Estimated by a model fitted to DFT

Ca (110) deposited on WSi₂ (110) by ML-predicted r2SCAN+rVV10 => W_sep 2 J/m^2
LiGa (100) deposited on AlB₂ (0001) by ML-predicted r2SCAN+rVV10 => W_sep 2 J/m^2